Estimated by a model fitted to DFT

diamond-cubic Ge [Fd-3m], vacancy of Ge next to interstitial Fe | ML-DFT-HSE06 | binding energy of the complex for V_{Ge}²⁻ + Feᵢ⁺ ⇌ (V_{Ge}–Feᵢ)⁻ (energy cost of separating the pair) 1.79 eV